Compound, Functional, Remark, Ec − EF at the interface [eV]
cubic CsBr(110) covered by rhombohedral Y2C(0001), ML-r2SCAN+rVV10 with HSE06 band edges, this method failed a lab check, 0.82
P-3m1 Ta2C(0001) on F-43m CdSe(100), ML-r2SCAN+rVV10 with HSE06 band edges, this method failed a lab check, 0.15
cubic FeSi(110) covered by cubic FeCo(110), ML-r2SCAN+rVV10 with HSE06 band edges, this method failed a lab check, 0.86
Pm-3m Ti3AlN(100) on Fm-3m CaO(100), ML-r2SCAN+rVV10 with HSE06 band edges, this method failed a lab check, 1.17